Rough figures, taken from calculations and perturbed at random

o-HfO2 (space group Pca21), Zr_Hf–Sc_Hf complex | approximate HSE06 | binding energy (E_F = E_v + E_g/2, > 0 is attractive) -0.47 eV